Machine-learning estimates, not calculations

| crystal | symmetry | case | method | pair binding energy (Lu_Hf^0 + Lu_Hf^+1 → (Lu_Hf–Lu_Hf)^+1, positive = bound) [eV] |
|---|---|---|---|---|
| HfO2 | Pca21 | Lu on Hf's site next to Lu on Hf's site | ML-HSE06 | 0.75 |